ML-r²SCAN gives MgCdTe2 (I-42d) a hole mass of 0.8 m_e. ML-r²SCAN+U+rVV10 gives CsNaMnBr4 (P21/m) a hole mass of 2.1 m_e. ML-r²SCAN+rVV10 predicts that tetragonal Ba4SbPO (I4mm, No. 107) has a hole mass of 0.4 m_e. ML-r²SCAN+U gives monoclinic Ni2MnP2O7 (P21/c, No. 14) a hole mass of 13 m_e. ML-r²SCAN gives triclinic CuHf15O32 (P1, No. 1) a hole mass of 7 m_e. ML-r²SCAN+rVV10 gives monoclinic RbSrZnCl5 (C2/c, No. 15) a hole mass of 5 m_e. ML-r²SCAN gives rhombohedral Ag12Mo4O17 (R-3m, No. 166) a hole mass of 2.7 m_e. ML-r²SCAN+rVV10 predicts that monoclinic C4H8AgNO4S2 (P21/c, No. 14) has a hole mass of 4 m_e. ML-r²SCAN+rVV10, averaged at 300 K predicts that triclinic C9H10ClFO2S (P-1, No. 2) has a mean hole mass of 10 mₑ. ML-r²SCAN+rVV10 predicts that orthorhombic CsCuTe4 (P212121, No. 19) has a hole mass of 1.6 m_e. ML-r²SCAN+U gives monoclinic BaVMoO6 (C2, No. 5) a hole mass of 8 m_e. ML-r²SCAN+U+rVV10 gives triclinic K3Li9Co2Br16 (P1, No. 1) a hole mass of 6 m_e.